Estimated by a model fitted to DFT

Q: What does estimated r2SCAN+rVV10 give for the molybdenum dioxide (10-1) (P2_1/c)/zinc fluoride (110) (P4_2/mnm) interface (remark: this method failed a lab check: work of separation)?
A: The interfacial work of separation is 1.2 J/m^2.

Task: estimate the estimated r2SCAN+rVV10 result for the NbAu2(10-11) (P6/mmm)/niobium diboride (10-11) (P6/mmm) interface.
Answer: interfacial work of separation 3.2 J/m^2

Task: estimate the estimated r2SCAN+rVV10 result for the diplatinum silicide (100) (I4/mmm)/PdCoO2(01-12) (R-3m) interface.
Answer: interfacial work of separation 2 J/m^2

Task: estimate the estimated r2SCAN+rVV10 result for the copper germanide (001) (Pmmn)/Ta3B2(111) (P4/mbm) interface.
Answer: interfacial work of separation 3.9 J/m^2

Q: What does estimated r2SCAN+rVV10 give for the dysprosium dihydride (111) (Fm-3m)/LaCuO2(11-20) (R-3m) interface (remark: this method failed a lab check: work of separation)?
A: The interfacial work of separation is 1 J/m^2.

Q: What does estimated r2SCAN+rVV10 give for the Ca4As2O(001) (I4/mmm)/cadmium selenide (110) (F-43m) interface?
A: The interfacial work of separation is 0.6 J/m^2.

Q: What does estimated r2SCAN+rVV10 give for I4/mmm In(110) on Fm-3m Rb2Se(111) (remark: this method failed a lab check: work of separation)?
A: The interfacial work of separation is 0.5 J/m^2.

Q: What does estimated r2SCAN+rVV10 give for vanadium(110) deposited on potassium tantalate (110) (remark: this method failed a lab check: a work of adhesion's change between two substrates)?
A: The interfacial work of separation is 2.3 J/m^2.

Q: What does estimated r2SCAN+rVV10 give for the tungsten carbide (10-10) (P-6m2)/zinc phosphide (001) (P4_2/nmc) interface (remark: this method failed a lab check: work of separation)?
A: The interfacial work of separation is 1.7 J/m^2.

Task: estimate the estimated r2SCAN+rVV10 result for the magnesium hydride (100) (P4_2/mnm)/ScNiBi(110) (F-43m) interface.
Answer: interfacial work of separation 1.4 J/m^2

Task: estimate the estimated r2SCAN+rVV10 result for the PdCu3(110) (Pm-3m)/dititanium oxide (0001) (P-3m1) interface.
Answer: interfacial work of separation 4.6 J/m^2

Task: estimate the estimated r2SCAN+rVV10 result for P4/mbm YB4(001) on P63/m Nb3Se4(10-10).
Answer: interfacial work of separation 2.1 J/m^2

Q: What does estimated r2SCAN+rVV10 give for C2/m TaAs2(10-1) on Pm-3n V3Sb(111)?
A: The interfacial work of separation is 3 J/m^2.

Task: estimate the estimated r2SCAN+rVV10 result for the scandium dodecaboride (111) (Fm-3m)/calcium metaantimonate (11-20) (P-31m) interface (remark: this method failed a lab check: work of separation).
Answer: interfacial work of separation 3.7 J/m^2

Q: What does estimated r2SCAN+rVV10 give for the V8N(100) (P4_2/mnm)/TbZn(110) (Pm-3m) interface?
A: The interfacial work of separation is 3.5 J/m^2.

Q: What does estimated r2SCAN+rVV10 give for the palladium(111) (Fm-3m)/LaOS(110) (Cmce) interface (remark: this method failed a lab check: work of separation)?
A: The interfacial work of separation is 1.5 J/m^2.

Task: estimate the estimated r2SCAN+rVV10 result for the scandium fluoride (110) (Pm-3m)/strontium yttrium oxide (001) (Pnma) interface.
Answer: interfacial work of separation 1.7 J/m^2

Task: estimate the estimated r2SCAN+rVV10 result for the MgCu2(111) (Fd-3m)/SmRh(111) (Pm-3m) interface.
Answer: interfacial work of separation 3.4 J/m^2

Task: estimate the estimated r2SCAN+rVV10 result for the AuSn(10-11) (P6_3/mmc)/Ru5Si3(010) (Pbam) interface.
Answer: interfacial work of separation 2.6 J/m^2

Q: What does estimated r2SCAN+rVV10 give for the iron platinum (101) (P4/mmm)/ScNiSb(110) (F-43m) interface (remark: this method failed a lab check: work of separation)?
A: The interfacial work of separation is 2.8 J/m^2.

Task: estimate the estimated r2SCAN+rVV10 result for the Cu2SnTe3(010) (Imm2)/trinickel silicide (111) (Pm-3m) interface.
Answer: interfacial work of separation 1.7 J/m^2

Task: estimate the estimated r2SCAN+rVV10 result for the hafnium diboride (10-11) (P6/mmm)/gallium fluoride (10-14) (R-3c) interface (remark: this method failed a lab check: work of separation).
Answer: interfacial work of separation 1.8 J/m^2

Q: What does estimated r2SCAN+rVV10 give for palladium(111) deposited on niobium monoboride (111) (remark: this method has passed no lab check, and failed one on pairs that react)?
A: The interfacial work of separation is 4.5 J/m^2.

Task: estimate the estimated r2SCAN+rVV10 result for the dihafnium silicide (001) (I4/mcm)/TmIn3(110) (Pm-3m) interface.
Answer: interfacial work of separation 2.9 J/m^2